Q: What does ML-r2SCAN+rVV10 with HSE06 band edges give for the hexagonal scandium diboride (0001)/rhombohedral molybdenum disulfide (0001) interface (remark: this method failed a lab check)?
A: The electron Schottky barrier is 0.54 eV.

Task: estimate the ML-hybrid DFT (HSE06) result for In₇CoSn₁₀Hg₄As₁₈ (#160).
Answer: estimated band gap 0.00 eV

Q: What does ML-r2SCAN+rVV10 give for a B1 sodium iodide (100)/orthorhombic barium carbonate (001) junction (remark: this method failed a lab check)?
A: The W_sep is 0.38 J/m^2.

Task: estimate the ML-r2SCAN+rVV10 with HSE06 band edges result for cubic aluminum arsenide (110)/tetragonal Ba₄Sb₂O(001).
Answer: valence-band edge of the film above that of the substrate -1.07 eV

Task: estimate the ML-DFT (r2SCAN) result for Ca₃Pd (#187).
Answer: ΔH_f -0.37 eV per atom

Q: What does ML-r2SCAN+rVV10 with HSE06 band edges give for a Cd vacancy (V_Cd) in Ag₂CdGeS₄ (#7) (under the most favorable growth conditions for the defect) (remark: further charges may be stable)?
A: The energy of defect formation with the Fermi level at the gap centre is 1.13 eV.

Q: What does ML-r2SCAN+rVV10 give for amorphous Te₀.₆₂Sb₀.₂₈As₀.₁ (remark: a learned potential made the glass)?
A: The modulus of elasticity in tension is 20.7 GPa.

Task: estimate the ML-DFT (r2SCAN) result for the niobium ditelluride/gallium nitride (0001̄) interface.
Answer: specific interface energy γ_i 1.32 J/m^2